Estimated by a model fitted to DFT

When the Ca_Hf–N_i complex in monoclinic hafnium dioxide is calculated with ML-predicted HSE, the binding energy (positive if they attract) (Ca_Hf(-2) + N_i(-1) → Ca_Hf–N_i(-3)) is -0.15 eV. When the Pd_Si–F_i complex in diamond cubic silicon is calculated with surrogate HSE, the binding energy (positive if they attract) (Pd_Si(0) + F_i(-1) → Pd_Si–F_i(-1)) is 0.94 eV. When the Te_Si–F_i complex in 4H-silicon carbide is calculated with surrogate HSE, the binding energy (positive if they attract) (Fermi level at the conduction band's bottom) is 0.54 eV.